Estimated by a model fitted to DFT

When LiPd(0001) on a K2S(111) substrate is calculated with ML-r²SCAN+rVV10 (remark: this method failed a lab check: work of separation), the interfacial work of separation is 0.46 J/m^2.

We ran ML-r²SCAN+rVV10 on MnBi(10-10) on a TaSe3(10-1) substrate and found that its interfacial work of separation is 0.48 J/m^2.

When HfO2(001) (Pbca) on a Ba2ZrS4(001) substrate is calculated with ML-r²SCAN+rVV10, the interfacial work of separation is 0.87 J/m^2.

When Al-terminated Ta2AlC(0001) with a Sn(100) overlayer is calculated with ML-r²SCAN+rVV10 (remark: this method has passed no lab check, and failed one on pairs that react), the interfacial work of separation is 1.82 J/m^2.

We ran ML-r²SCAN+rVV10 on ScB2(10-11) on a Si2N2O(010) substrate (remark: this method failed a lab check: work of separation) and found that its interfacial work of separation is 2.7 J/m^2.

We ran ML-r²SCAN+rVV10 on CuS2(100) on a body-centered cubic W(110) substrate and found that its interfacial work of separation is 3.36 J/m^2.

When CoSi2(110) on an InAs(110) substrate is calculated with ML-r²SCAN+rVV10 (remark: this method failed a lab check: work of separation), the interfacial work of separation is 1.44 J/m^2.

When orthorhombic SrZrO3(010) on a SrHfO3(010) substrate is calculated with ML-r²SCAN+rVV10, the interfacial work of separation is 3 J/m^2.

When NbAu2(10-11) on a NbSe2(0001) substrate is calculated with ML-r²SCAN+rVV10, the interfacial work of separation is 1.44 J/m^2.

When TiB(001) on a ZrAl3(001) substrate is calculated with ML-r²SCAN+rVV10, the interfacial work of separation is 3.46 J/m^2.

We ran ML-r²SCAN+rVV10 on TiRu(110) on a GaS(0001) substrate (remark: this method failed a lab check: work of separation) and found that its interfacial work of separation is 1.29 J/m^2.

We ran ML-r²SCAN+rVV10 on CuS(0001) on a PbCl2(001) substrate (remark: this method failed a lab check: work of separation) and found that its interfacial work of separation is 0.43 J/m^2.

We ran ML-r²SCAN+rVV10 on P63/mmc Re(10-10) on P21/c As2S3(010) (remark: this method failed a lab check: work of separation) and found that its interfacial work of separation is 2.5 J/m^2.

We ran ML-r²SCAN+rVV10 on HfSiS(001) on a VH2(110) substrate and found that its interfacial work of separation is 1.14 J/m^2.

We ran ML-r²SCAN+rVV10 on V-terminated V2AlC(0001) with a Sr(111) overlayer (remark: this method has passed no lab check, and failed one on pairs that react) and found that its interfacial work of separation is 1.9 J/m^2.

When Fd-3m Fe3O4(100) on Fm-3m Pt(100) is calculated with ML-r²SCAN+rVV10, the interfacial work of separation is 3.08 J/m^2.